Estimates for ideal, clean interfaces

At the estimated r²SCAN+rVV10 level, Mg2NF (101)/Sr2PdO3 (001) shows a W_sep of 0.8 J m⁻². At the estimated r²SCAN+rVV10 level, Cmc21 WP2(010) on R-3c TeO3(10-11) (remark: this method failed a lab check: work of separation) shows a W_sep of 3.4 J m⁻². At the estimated r²SCAN+rVV10 level, La4Ti3O12 (0001)/IrF3 (0001) shows a W_sep of 2.1 J m⁻². At the estimated r²SCAN+rVV10 level, Pr2O2S (01-11)/In4Se3 (100) shows a W_sep of 0.7 J m⁻². According to estimated r²SCAN+rVV10, CuAl (10-1)/YCo5 (0001) has a W_sep of 3.9 J m⁻². At the estimated r²SCAN+rVV10 level, SrN6 (001)/monoclinic Al2O3 (100) shows a W_sep of 0.4 J m⁻². At the estimated r²SCAN+rVV10 level, Pa-3 PdAs2(111) on R-3m Sb(0001) shows a W_sep of 1 J m⁻². At the estimated r²SCAN+rVV10 level, body-centered cubic W (110)/PbTe (110) (remark: this method failed a lab check: work of separation) shows a W_sep of 1.9 J m⁻². According to estimated r²SCAN+rVV10, CoSn (20-21)/Nb3Al2C (100) has a W_sep of 3.2 J m⁻². At the estimated r²SCAN+rVV10 level, AcH2 (111)/rhombohedral Al2O3 (0001) (remark: this method failed a lab check: work of separation) shows a W_sep of 1.5 J m⁻². At the estimated r²SCAN+rVV10 level, CoGe2 (110)/Sr2Ta2O7 (010) (remark: this method failed a lab check: work of separation) shows a W_sep of 0.7 J m⁻². According to estimated r²SCAN+rVV10, MnGa (001)/TaB2 (10-12) has a W_sep of 4.5 J m⁻².